Estimates, from a fitted model

Table. ML-estimated mean atomic volume [Å³/atom].
Ca0.98Sr0.02H2C6SO4: 11.9
K3SrGaCu2As4: 26
TeO (space group P2_1/c): 19.2
Cu1.95MgZn0.1Sn0.96Se4: 24
Mg2HfBr6O: 26
DyCuAl2: 18.1
TlNi4B3O9: 10.4
EuCoSbF: 18.9